ML-r²SCAN gives glassy 85.1ZnO–10.5Al2O3–4.4SnO2 (mol%) (remark: a learned potential made the glass) a total dielectric constant (electronic + ionic) of 11.6.
ML-r²SCAN gives glassy Ga41Se10Te49 (remark: a learned potential made the glass) a total dielectric constant (electronic + ionic) of 15.3.
ML-r²SCAN predicts that amorphous Si53Ba41Zr6 oxide (remark: a learned potential made the glass) has a total dielectric constant (electronic + ionic) of 10.1.
ML-r²SCAN predicts that glassy Ge14Ga11Te75 (remark: a learned potential made the glass) has a total dielectric constant (electronic + ionic) of 26.7.
ML-r²SCAN predicts that glassy Y0.44Zr0.28Si0.28O0.729N0.701 (remark: a learned potential made the glass) has a total dielectric constant (electronic + ionic) of 19.5.
ML-r²SCAN gives glassy 72.7ZnO–13.6Y2O3–13.6CaO (mol%) (remark: a learned potential made the glass) a total dielectric constant (electronic + ionic) of 14.3.
ML-r²SCAN gives glassy 92.3Y2O3–7.7SiO2 (mol%) (remark: a learned potential made the glass) a total dielectric constant (electronic + ionic) of 17.8.
ML-r²SCAN predicts that amorphous B75Co10Al9Si6 oxynitride with 38% N (remark: a learned potential made the glass) has a total dielectric constant (electronic + ionic) of 5.27.
ML-r²SCAN predicts that amorphous Al61Zr26La13 oxide (remark: a learned potential made the glass) has a total dielectric constant (electronic + ionic) of 14.8.
ML-r²SCAN gives glassy 65ZrO2–20GeO2–15ZnO (mol%) (remark: a learned potential made the glass) a total dielectric constant (electronic + ionic) of 18.8.
ML-r²SCAN gives amorphous Ge90Ni10 oxide (remark: a learned potential made the glass) a total dielectric constant (electronic + ionic) of 6.06.
ML-r²SCAN predicts that glassy Sb20Ge24Ag7As49 (remark: a learned potential made the glass) has a total dielectric constant (electronic + ionic) of 26.9.
ML-r²SCAN gives glassy 71TiO2–20ZrO2–9HfO2 (mol%) (remark: a learned potential made the glass) a total dielectric constant (electronic + ionic) of 28.4.
ML-r²SCAN predicts that glassy 71.4SnO2–9.9In2O3–18.7ZnO (mol%) (remark: a learned potential made the glass) has a total dielectric constant (electronic + ionic) of 15.0.
ML-r²SCAN gives amorphous Si36Al31Ti23Se10 oxide (remark: a learned potential made the glass) a total dielectric constant (electronic + ionic) of 7.6.
ML-r²SCAN gives glassy 77.3SiO2–22.7La2O3 (mol%) (remark: a learned potential made the glass) a total dielectric constant (electronic + ionic) of 10.9.
ML-r²SCAN predicts that amorphous Ni51Hf49 oxynitride with 13% N (remark: a learned potential made the glass) has a total dielectric constant (electronic + ionic) of 18.1.
ML-r²SCAN predicts that glassy 33.3Al2O3–33.3Ta2O5–33.3HfO2 (mol%) (remark: a learned potential made the glass) has a total dielectric constant (electronic + ionic) of 14.1.
ML-r²SCAN gives amorphous Si59Li24Al17 oxide (remark: a learned potential made the glass) a total dielectric constant (electronic + ionic) of 5.38.
ML-r²SCAN predicts that amorphous P71Zr18Al11 oxide (remark: a learned potential made the glass) has a total dielectric constant (electronic + ionic) of 6.31.
ML-r²SCAN gives amorphous Ni47Si39P14 oxide (remark: a learned potential made the glass) a total dielectric constant (electronic + ionic) of 6.40.
ML-r²SCAN predicts that amorphous Hf45Te24Ta24Si7 oxide (remark: a learned potential made the glass) has a total dielectric constant (electronic + ionic) of 16.4.
ML-r²SCAN gives amorphous Co52Nb34P14 oxide (remark: a learned potential made the glass) a total dielectric constant (electronic + ionic) of 14.4.
ML-r²SCAN gives amorphous La84Si16 oxide (remark: a learned potential made the glass) a total dielectric constant (electronic + ionic) of 23.2.
ML-r²SCAN predicts that glassy Si77H23 (1.776 g/cc) (remark: a learned potential made the glass) has a total dielectric constant (electronic + ionic) of 10.5.
ML-r²SCAN gives amorphous Sn31In30Se24W15 oxide (remark: a learned potential made the glass) a total dielectric constant (electronic + ionic) of 13.0.
ML-r²SCAN predicts that glassy 25.2Y2O3–49TiO2–14.7Ta2O5–11.2SiO2 (mol%) (remark: a learned potential made the glass) has a total dielectric constant (electronic + ionic) of 20.4.
ML-r²SCAN gives glassy HfO0.255N1.163 (remark: a learned potential made the glass) a total dielectric constant (electronic + ionic) of 26.2.
ML-r²SCAN gives glassy Sb57Se29Te14 (remark: a learned potential made the glass) a total dielectric constant (electronic + ionic) of 41.5.
ML-r²SCAN gives amorphous Ti52Sr28Zr20 oxide (remark: a learned potential made the glass) a total dielectric constant (electronic + ionic) of 20.6.
ML-r²SCAN gives amorphous Al40Hf32Co28 oxide (remark: a learned potential made the glass) a total dielectric constant (electronic + ionic) of 13.7.
ML-r²SCAN gives amorphous Si64Zn36 oxide (remark: a learned potential made the glass) a total dielectric constant (electronic + ionic) of 6.05.